{"formula": "triclinic Mg-Zr-Cu compound Mg2ZrCu9", "sg": "P-1", "xc": "ML-r2SCAN", "CIELAB lightness L*": 84.3}
{"formula": "hexagonal Sr2CuAuP2 (strontium copper gold phosphide)", "sg": "P-6m2", "xc": "ML-r2SCAN+rVV10", "CIELAB lightness L*": 72.5}
{"formula": "cubic Zr5Ta3ZnSi4Mo", "sg": "Pm-3", "xc": "ML-r2SCAN", "CIELAB lightness L*": 77.7}
{"formula": "monoclinic Ta4Nb3GeB3Au3", "sg": "C2/m", "xc": "ML-r2SCAN", "CIELAB lightness L*": 76.7}
{"formula": "tetragonal ordered Ba0.75Ca0.25B6", "sg": "P4/mmm", "xc": "ML-r2SCAN", "CIELAB lightness L*": 62.7}
{"formula": "monoclinic Co3Sn7H2Pt8Rh7", "sg": "P2/m", "xc": "ML-r2SCAN", "CIELAB lightness L*": 79.0}
{"formula": "monoclinic ordered MnSi0.125Ge0.875", "sg": "C2/m", "xc": "ML-r2SCAN", "CIELAB lightness L*": 76.9}
{"formula": "shandite-type Ni3In2S2", "xc": "ML-r2SCAN", "CIELAB lightness L*": 70.5}